Estimates from a network trained on simulations for materials that may not exist (not first-principles results):

| Crystal | Space group | Case | Functional | Remark | Result |
|---|---|---|---|---|---|
| interface of InxAl1−xAs (x = 0.25) with AlAs1−xSbx (x = 0.375) (substrate: InAs(110)) | - | - | ML-HSE06+SOC | this method failed a lab check | electron barrier from the first layer into the second 0.37 eV |
| Li2CdSnTe4 | I-4, No. 82 | - | ML-r²SCAN+rVV10 | without LO-TO splitting | top optical phonon 321 cm⁻¹ |
| Rb2NaCaCr3F18 | I4mm, No. 107 | (1 0 0) surface plane, from the bulk band edges | ML-r²SCAN+U | - | ionization potential 8.16 eV |
| amorphous Ir31P26Co43 | - | - | ML-r2SCAN | a learned potential made the glass | formation energy -0.17 eV/atom |